Machine-learning estimates, not calculations

ferroelectric orthorhombic HfO2, potassium–aluminum defect pair (K_i–Al_Hf)
functional: ML-estimated HSE
binding energy Eb for Al_Hf (q = -1) + K_i (q = -1) ⇌ (Al_Hf–K_i) (q = -2) (energy released on pairing): 0.46 eV

4H-SiC, scandium–gold defect pair (ScSi–AuSi)
functional: surrogate HSE
binding energy Eb for neutral defects (energy released on pairing): 0.5 eV

alpha-quartz SiO2 [P3_221], phosphorus–fluorine defect pair (PO–FO)
functional: surrogate HSE
binding energy Eb for EF at the VBM (energy released on pairing): -1.2 eV

α-Al2O3 [R-3c], vacancy of Al next to interstitial C
functional: estimated HSE
binding energy Eb for V_Al (q = -3) + C_i (q = +2) ⇌ (V_Al–C_i) (q = -1) (energy released on pairing): 5.03 eV